{"formula": "In0.0625Al0.9375As0.75Sb0.25/In0.25Al0.75As0.5625Sb0.4375 on In0.9375Al0.0625As(001)", "xc": "ML-HSE06 + SOC", "remark": "this method failed a lab check", "VBM of In₀.₀₆₂₅Al₀.₉₃₇₅As₀.₇₅Sb₀.₂₅ relative to In₀.₂₅Al₀.₇₅As₀.₅₆₂₅Sb₀.₄₃₇₅ [eV]": -0.1}